Formula & Method & Remark & Conduction band offset E$_{c}$(second layer) − E$_{c}$(first layer) [eV] \\
\hline
Sr$_{0.5}$Pb$_{0.5}$Zr$_{0.25}$Ti$_{0.75}$O$_{3}$/PbZrO$_{3}$ heterojunction (substrate: LaAl$_{0.25}$Sc$_{0.75}$O$_{3}$(001)) & an ML model of a dielectric-dependent hybrid+SOC & this method failed a lab check & 0.64 \\
β-(Al$_{0.75}$Ga$_{0.25}$)$_{2}$O$_{3}$/β-Ga$_{2}$O$_{3}$ heterojunction (substrate: β-Ga$_{2}$O$_{3}$(010)) & an ML model of a dielectric-dependent hybrid+SOC & this method failed a lab check & -1.45 \\
BiAl0.5Sc0.5O3/YInO3 on SrSn0.75Ti0.25O3(001) & an ML model of a dielectric-dependent hybrid+SOC & this method failed a lab check & 1.00 \\
AgTaO$_{3}$/CaHfO$_{3}$ heterojunction (substrate: LaScO$_{3}$(001)) & an ML model of a dielectric-dependent hybrid+SOC & this method failed a lab check & 2.48 \\
KTa$_{0.25}$Sb$_{0.75}$O$_{3}$/KTa$_{0.75}$Sb$_{0.25}$O$_{3}$ heterojunction (substrate: Ba$_{0.5}$Pb$_{0.5}$TiO$_{3}$(001)) & an ML model of a dielectric-dependent hybrid+SOC & this method failed a lab check & 1.12 \\
AgTaO$_{3}$/CaHf$_{0.25}$Sn$_{0.75}$O$_{3}$ heterojunction (substrate: NaNbO$_{3}$(001)) & an ML model of a dielectric-dependent hybrid+SOC & this method failed a lab check & 1.41 \\
NaTaO$_{3}$/NaSbO$_{3}$ heterojunction (substrate: PbTiO$_{3}$(001)) & an ML model of a dielectric-dependent hybrid+SOC & this method failed a lab check & -1.67 \\
LaGaO$_{3}$/Ca$_{0.5}$Pb$_{0.5}$SnO$_{3}$ heterojunction (substrate: SrTiO$_{3}$(001)) & an ML model of a dielectric-dependent hybrid+SOC & this method failed a lab check & -1.40 \\
β-(In$_{0.25}$Ga$_{0.75}$)$_{2}$O$_{3}$/β-(In$_{0.125}$Ga$_{0.875}$)$_{2}$O$_{3}$ heterojunction (substrate: β-Ga$_{2}$O$_{3}$(001)) & an ML model of a dielectric-dependent hybrid+SOC & this method failed a lab check & 0.17 \\
Sr0.5Pb0.5HfO3/Ba0.5Pb0.5TiO3 on SrTiO3(001) & an ML model of a dielectric-dependent hybrid+SOC & this method failed a lab check & -1.36 \\
LaAl$_{0.75}$Sc$_{0.25}$O$_{3}$/PbTiO$_{3}$ heterojunction (substrate: LaAl$_{0.75}$Sc$_{0.25}$O$_{3}$(001)) & an ML model of a dielectric-dependent hybrid+SOC & this method failed a lab check & -2.38 \\
KNb$_{0.75}$Sb$_{0.25}$O$_{3}$/NaSbO$_{3}$ heterojunction (substrate: PbHf$_{0.25}$Sn$_{0.75}$O$_{3}$(001)) & an ML model of a dielectric-dependent hybrid+SOC & this method failed a lab check & -0.95 \\
PbTiO$_{3}$/BaSnO$_{3}$ heterojunction (substrate: CaZr$_{0.75}$Ti$_{0.25}$O$_{3}$(001)) & an ML model of a dielectric-dependent hybrid+SOC & this method failed a lab check & -0.42 \\
NaTaO3/BaTiO3 on SrGeO3(001) & an ML model of a dielectric-dependent hybrid+SOC & this method failed a lab check & -0.55 \\
BaZrO3/Ba0.5Sr0.5Sn0.75Ge0.25O3 on SrHfO3(001) & an ML model of a dielectric-dependent hybrid+SOC & this method failed a lab check & -2.36 \\
PbTiO$_{3}$/CaZrO$_{3}$ heterojunction (substrate: KNbO$_{3}$(001)) & an ML model of a dielectric-dependent hybrid+SOC & this method failed a lab check & 2.29 \\
Ba0.5Ca0.5HfO3/BaZrO3 on BaHf0.25Ge0.75O3(001) & an ML model of a dielectric-dependent hybrid+SOC & this method failed a lab check & -0.72 \\
Ca$_{0.5}$Pb$_{0.5}$Zr$_{0.25}$Hf$_{0.75}$O$_{3}$/SrSnO$_{3}$ heterojunction (substrate: PbHfO$_{3}$(001)) & an ML model of a dielectric-dependent hybrid+SOC & this method failed a lab check & -1.99 \\
Sr$_{0.5}$Pb$_{0.5}$GeO$_{3}$/YScO$_{3}$ heterojunction (substrate: La$_{0.5}$Y$_{0.5}$Al$_{0.5}$Sc$_{0.5}$O$_{3}$(001)) & an ML model of a dielectric-dependent hybrid+SOC & this method failed a lab check & 3.95 \\
SrZrO3/Ba0.5Sr0.5Hf0.75Ti0.25O3 on BaSn0.25Ge0.75O3(001) & an ML model of a dielectric-dependent hybrid+SOC & this method failed a lab check & -0.97 \\
BaHf$_{0.25}$Ti$_{0.75}$O$_{3}$/BaTiO$_{3}$ heterojunction (substrate: PbSnO$_{3}$(001)) & an ML model of a dielectric-dependent hybrid+SOC & this method failed a lab check & -0.04 \\
β-Al$_{0.75}$In$_{0.5}$Ga$_{0.75}$O$_{3}$/β-AlIn$_{0.5}$Ga$_{0.5}$O$_{3}$ heterojunction (substrate: β-Al$_{0.75}$Ga$_{1.25}$O$_{3}$($\bar{2}$01)) & an ML model of a dielectric-dependent hybrid+SOC & this method failed a lab check & 0.10 \\
La0.5Y0.5Al0.5Sc0.5O3/SrSnO3 on SrTiO3(001) & an ML model of a dielectric-dependent hybrid+SOC & this method failed a lab check & -2.69 \\
β-(In$_{0.25}$Ga$_{0.75}$)$_{2}$O$_{3}$/β-(Al$_{0.125}$Ga$_{0.875}$)$_{2}$O$_{3}$ heterojunction (substrate: β-AlGaO$_{3}$($\bar{2}$01)) & an ML model of a dielectric-dependent hybrid+SOC & this method failed a lab check & 0.46 \\